Surrogate-model predictions for materials that may not exist.

compound	symmetry	case	functional	work function [eV]
ruthenarsenite (ruthenium monoarsenide)	-	(011) surface plane	ML-DFT (PBEsol)	5.00
ZrSc2CoBiSb	I4/mmm	(001) surface	ML-r2SCAN+rVV10	3.69